Estimated by a model fitted to DFT

Calculations on substitutional C on the O sublattice next to Te at an O site in alpha-Al2O3 in R-3c with surrogate HSE06 yield a binding energy in the neutral charge state of 1.85 eV.
Calculations on P on Hf's site next to Sn on Hf's site in monoclinic HfO2 in P21/c with ML-HSE06 yield a fixed-charge binding energy for P_Hf(-3) + Sn_Hf(-2) → P_Hf–Sn_Hf(-5) of -0.45 eV.
With ML-estimated HSE06, we obtain for a complex of one N atom in place of a host O atom and an interstitial O atom at nearest-neighbour separation in monoclinic Ga2O3 a complex binding energy for total charge -1 of 0.58 eV.
With ML-predicted HSE06, we obtain for the first-neighbour pair formed by the Nb-on-Si substitution and the C monovacancy in 4H-SiC a reaction energy gain for Nb_Si(-1) + v_C(-1) → Nb_Si–v_C(-2) of 3.67 eV.
Calculations on the P_C-Ti_C complex in C in Fd-3m with ML-HSE06 yield a binding energy for E_F pinned at mid-gap of -1.26 eV.
Calculations on Ag on Si's site next to interstitial H in β-Si3N4 with estimated HSE06 yield a binding energy at E_F = mid-gap of 3.01 eV.
With estimated HSE06, we obtain for interstitial Cu next to interstitial F in germanium an association energy for Cu_i(+1) + F_i(-1) → Cu_i–F_i(0) of 0.46 eV.
Calculations on Y on Ga's site next to interstitial F in wurtzite GaN in P63mc with surrogate HSE06 yield a binding energy with pair and constituents neutral of 0.71 eV.
Calculations on La on Ga's site next to O on P's site in zinc-blende GaP with ML-estimated HSE06 yield a binding energy (positive if they attract) (Fermi level at the conduction band's bottom) of 1.25 eV.
With surrogate HSE06, we obtain for Sc on Ti's site next to Y on Ti's site in rutile TiO2 in P42/mnm a charge-conserving binding energy for Sc_Ti(-1) + Y_Ti(+1) → Sc_Ti–Y_Ti(0) of 0.41 eV.
With ML-predicted HSE06, we obtain for the Re_Zn-W_Zn complex in zinc-blende ZnS a binding energy of the complex formed via Re_Zn(+1) + W_Zn(+2) → Re_Zn–W_Zn(+3) of -0.64 eV.
Calculations on Zr at a site normally held by Mg in the first coordination shell of N substituting for O in rock-salt MgO with ML-predicted HSE06 yield a binding energy (positive if they attract) (Fermi level at mid-gap) of 1.9 eV.
Calculations on a copper interstitial next to interstitial fluorine in diamond cubic Si in Fd-3m with ML-estimated HSE06 yield a pair binding energy at total charge 0 of 0.86 eV.
Calculations on an interstitial K atom and interstitial Cu side by side in α-quartz SiO2 with estimated HSE06 yield a fixed-charge binding energy (q = -2) of 0.01 eV.
With ML-predicted HSE06, we obtain for the 1NN complex of the Cl_i defect with the Sr_In substitutional defect in bixbyite In2O3 in Ia-3 a binding energy, neutral complex from neutral partners of 2.73 eV.
Calculations on the Be_In-V_Ga complex in InGaZnO4 in P2/m (an ordered alloy) with ML-predicted HSE06 yield a binding energy (positive if they attract) (Be_In(-1) + v_Ga(-3) → Be_In–v_Ga(-4)) of -0.81 eV.